Formula & Symmetry & Method & Result \\
\hline
tetragonal Ca2CoNi3Ge4 & P-4m2, No. 115 & ML-r2SCAN & free-carrier plasma frequency 3.69 eV \\
monoclinic Au2AgGa & P21/c, No. 14 & ML-r2SCAN & ΔEf -0.10 eV atom⁻¹ \\